Estimates for ideal, clean interfaces

Crystal & Method & Remark & Interfacial work of separation [J m⁻²] \\
\hline
Ta (100)/Ba2ZnN2 (101) interface & estimated r²SCAN+rVV10 & this method failed a lab check: work of separation & 1.56 \\
Pm-3m YbIn(100) on P63/mmc PtSn(10-10) & estimated r²SCAN+rVV10 & - & 2.04 \\
I-42m Cu2CdSnTe4(103) on P3121 Te(10-10) & estimated r²SCAN+rVV10 & - & 0.3 \\
Pnnm CuSe2(101) on Cmcm BaPd(010) & estimated r²SCAN+rVV10 & - & 2.61 \\
Pm-3m TiRu(110) on I-42d CuAlSe2(101) & estimated r²SCAN+rVV10 & this method failed a lab check: work of separation & 2.04 \\
Fm-3m ZrB12(110) on P21 HfZrO4(001) [ferroelectric hafnia (100)] & estimated r²SCAN+rVV10 & this method failed a lab check: work of separation & 2.33 \\
Ti (10-10)/ZrSiS (001) interface & estimated r²SCAN+rVV10 & - & 2.75 \\
P-6m2 InSe(0001) on P-31m SrSb2O6(11-20) & estimated r²SCAN+rVV10 & - & 0.3 \\
I4/mcm CuAl2(110) on P-3m1 Ti2O(10-10) & estimated r²SCAN+rVV10 & - & 3.73 \\
Ba3SnO (100)/LaRh (001) interface & estimated r²SCAN+rVV10 & - & 1.48 \\
Zn (0001)–OsB2 (110) interface & estimated r²SCAN+rVV10 & this method has passed no lab check, and failed one on pairs that react & 1.98 \\
Fe (110)/Mo5Si3 (101) interface & estimated r²SCAN+rVV10 & - & 4.75 \\
Ti5Te4 (110)/TiGa3 (001) interface & estimated r²SCAN+rVV10 & - & 1.54 \\
NiGe (101)/Nb (111) interface & estimated r²SCAN+rVV10 & - & 4.09 \\
Ca3PN (100)/Mg2Si (110) interface & estimated r²SCAN+rVV10 & - & 1.22 \\
MgSiAs2 (001)/ZnSe (100) interface & estimated r²SCAN+rVV10 & - & 2.22 \\
ScAs (100)/CoB (110) interface & estimated r²SCAN+rVV10 & - & 2.58 \\
Ni3Sn4 (001)/SrZn2As2 (0001) interface & estimated r²SCAN+rVV10 & this method failed a lab check: work of separation & 1.11 \\
CaCrO4 (110)/MgCN2 (01-12) interface & estimated r²SCAN+rVV10 & - & 0.67 \\
Im-3m Nb(110) on P-3m1 CaMg2Sb2(0001) & estimated r²SCAN+rVV10 & this method failed a lab check: work of separation & 1.58 \\
P63/mmc LaSeF(10-10) on F-43m GaAs(110) & estimated r²SCAN+rVV10 & - & 0.43 \\
PrCd (110)/Nb2GaC (0001) interface & estimated r²SCAN+rVV10 & - & 3.01 \\
Tl (0001)/VP (10-10) interface & estimated r²SCAN+rVV10 & - & 1.11 \\
Ba2OTe (001)/Cs2ZrCl6 (100) interface & estimated r²SCAN+rVV10 & - & 0.19 \\
TaSb2 (10-1)/TmAu (110) interface & estimated r²SCAN+rVV10 & - & 1.81 \\
TmNiSb (100)/CdZnTe2 (001) [zincblende (100)] interface & estimated r²SCAN+rVV10 & - & 1.47 \\
ZrSiS (001)/Co2Si (100) interface & estimated r²SCAN+rVV10 & - & 2.48 \\
TaSi2 (0001)/BiNbO4 (010) interface & estimated r²SCAN+rVV10 & this method failed a lab check: work of separation & 1.08 \\
Fm-3m CaF2(110) on Pbcn Rh2O3(100) & estimated r²SCAN+rVV10 & - & 1.19 \\
Ir3Ge7 (100)/CoO (100) interface & estimated r²SCAN+rVV10 & this method failed a lab check: work of separation & 0.99 \\
BeTe (110)/HgCdO2 (11-1) interface & estimated r²SCAN+rVV10 & - & 0.89 \\
TaTe4 (100)/CaO (100) interface & estimated r²SCAN+rVV10 & this method failed a lab check: work of separation & 0.41 \\